an ML model of a dielectric-dependent hybrid + SOC predicts that the junction between KxNa1−xNbO3 (x = 0.5) and KxAg1−xNbO3 (x = 0.5), strained to SrTiO3 (001) (remark: this method failed a lab check) has an electron barrier from the first layer into the second of 0.0 eV.
an ML model of a dielectric-dependent hybrid + SOC gives the junction between Y0.5Bi0.5Ga0.25Lu0.75O3 and SrTiO3, strained to NdGaO3 (001) (remark: this method failed a lab check) an electron barrier from the first layer into the second of -1.6 eV.
an ML model of a dielectric-dependent hybrid + SOC gives SrZr0.25Ge0.75O3/K0.5Ag0.5NbO3 on Sr0.5Pb0.5TiO3(001) (remark: this method failed a lab check) an electron barrier from the first layer into the second of -1.6 eV.
an ML model of a dielectric-dependent hybrid + SOC predicts that Ba0.5Pb0.5HfO3/LaInO3 on Sr0.5Pb0.5SnO3(001) (remark: this method failed a lab check) has an electron barrier from the first layer into the second of 0.4 eV.
an ML model of a dielectric-dependent hybrid + SOC predicts that the junction between La0.5Y0.5Sc0.25In0.75O3 and PbHfxTi1−xO3 (x = 0.75), strained to Ca0.5Pb0.5HfO3 (001) (remark: this method failed a lab check) has an electron barrier from the first layer into the second of -1.4 eV.
an ML model of a dielectric-dependent hybrid + SOC predicts that the junction between BiInO3 and KNbO3, strained to K0.5Ag0.5NbO3 (001) (remark: this method failed a lab check) has an electron barrier from the first layer into the second of -1.3 eV.
an ML model of a dielectric-dependent hybrid + SOC predicts that the junction between La0.5Bi0.5Al0.75Sc0.25O3 and LaxY1−xScO3 (x = 0.5), strained to PbSnO3 (001) (remark: this method failed a lab check) has an electron barrier from the first layer into the second of 1.8 eV.
an ML model of a dielectric-dependent hybrid + SOC predicts that the junction between β-AlGaO3 and β-Al1.5In0.25Ga0.25O3, strained to β-Al0.75In0.25GaO3 (−201) (remark: this method failed a lab check) has an electron barrier from the first layer into the second of 0.2 eV.
an ML model of a dielectric-dependent hybrid + SOC gives the junction between AgNbO3 and KxAg1−xTaO3 (x = 0.5), strained to AgSbO3 (001) (remark: this method failed a lab check) an electron barrier from the first layer into the second of 0.7 eV.
an ML model of a dielectric-dependent hybrid + SOC gives β-In0.25Ga1.75O3/β-Al0.5In0.5GaO3 on β-Al1.25In0.25Ga0.5O3(001) (remark: this method failed a lab check) an electron barrier from the first layer into the second of 0.1 eV.
an ML model of a dielectric-dependent hybrid + SOC gives the junction between LaAlxLu1−xO3 (x = 0.75) and PbZrO3, strained to SrTiO3 (001) (remark: this method failed a lab check) an electron barrier from the first layer into the second of -2.2 eV.
an ML model of a dielectric-dependent hybrid + SOC predicts that the junction between β-Lu1.25In0.25Ga0.5O3 and β-(AlxGa1−x)2O3 (x = 0.375), strained to β-Al1.25In0.25Ga0.5O3 (−201) (remark: this method failed a lab check) has an electron barrier from the first layer into the second of -0.2 eV.